Predictions of a model fitted to DFT for materials that may not exist.

With ML-r2SCAN, we obtain for tetragonal Nb2V in I4/mmm, #139 a 44 component of the elastic stiffness tensor in Voigt notation of 23.6 GPa.